AlPTeSe3 (P-3) by ML-r²SCAN+rVV10 => conduction-band effective mass 0.80 m_0
TaRuP (F-43m) by ML-DFT-r2SCAN => conduction-band effective mass 0.31 m_0
K3NaZn12O14 (Pm) by ML-r²SCAN+rVV10 => conduction-band effective mass 0.29 m_0
C₁₆H₁₆HgN₂O₈Te₂ (#2) by ML-r²SCAN+rVV10 => conduction-band effective mass 4.7 m_0
nickel perchlorate (Ni(ClO₄)₂) (#148) by ML-r²SCAN+rVV10 => conduction-band effective mass 30 m_0
Ge₉Si (#82) by ML-DFT-r2SCAN => conduction-band effective mass 0.140 m_0
Mg₆Si₂O₉Te (#225) by ML-HSE06 with spin-orbit coupling where it matters, over all directions => conduction-band effective mass 0.36 m_0
NaCaAt₃ (#161) by ML-HSE06 with spin-orbit coupling where it matters, over all directions => conduction-band effective mass 0.272 m_0
Na2AgVF8 (Cmmm) by ML-DFT-r2SCAN => conduction-band effective mass 8.2 m_0
Mg₄AlZnGaS₈ (#19) by ML-DFT-r2SCAN => conduction-band effective mass 0.32 m_0
CuUO₃ (#167) by ML-DFT-r2SCAN => conduction-band effective mass 3.1 m_0
NaZr₂Tl₃Se₂O₁₀ (#9) by ML-DFT-r2SCAN => conduction-band effective mass 1.08 m_0
TlHgBrF₂ (#99) by ML-r²SCAN+rVV10 => conduction-band effective mass 0.48 m_0
Zn(O₂)F₅ (#44) by ML-r²SCAN+rVV10 => conduction-band effective mass 6.4 m_0
Sb₇AsSe₈Cl₈ (#35) by ML-r²SCAN, over all directions => conduction-band effective mass 0.92 m_0
Tl2Ti(BO3)2 (R-3m) by ML-r²SCAN+rVV10 => conduction-band effective mass 2.00 m_0
tungsten difluoride dioxide (WO₂F₂) (#2) by ML-r²SCAN+rVV10 => conduction-band effective mass 1.45 m_0
CuAg₂BiF₇ (#162) by ML-r²SCAN+U => conduction-band effective mass 19.7 m_0
CdSe (R3m) by ML-r²SCAN+rVV10 => conduction-band effective mass 0.107 m_0
C₁₁H₉N₃O₂W (#4) by ML-r²SCAN+rVV10 => conduction-band effective mass 5.9 m_0
Ca₂LaTaO₆ (#2) by ML-DFT-r2SCAN => conduction-band effective mass 1.24 m_0
Sc2AlFeO6 (R3) by ML-r²SCAN+U => conduction-band effective mass 23.9 m_0
Rb₂BaCeSe₄ (#10) by ML-r²SCAN+rVV10 => conduction-band effective mass 29 m_0
CuHfTeO₆ (#15) by ML-DFT-r2SCAN => conduction-band effective mass 6.8 m_0